amorphous Si65Mg13B11Ca11 oxide by ML-r2SCAN with HSE06's shift (remark: a learned potential made the glass; this method failed a lab check) → predicted Tauc gap energy E_T 6.84 eV
amorphous Si45Ta43Fe12 oxide by ML-r2SCAN with HSE06's shift (remark: a learned potential made the glass; this method failed a lab check) → predicted Tauc gap energy E_T 4.89 eV
amorphous Al39Si25La19Na17 oxide by ML-r2SCAN with HSE06's shift (remark: a learned potential made the glass; this method failed a lab check) → predicted Tauc gap energy E_T 6.25 eV
amorphous Al63Mo20Zr17 oxide by ML-r2SCAN with HSE06's shift (remark: a learned potential made the glass; this method failed a lab check) → predicted Tauc gap energy E_T 4.04 eV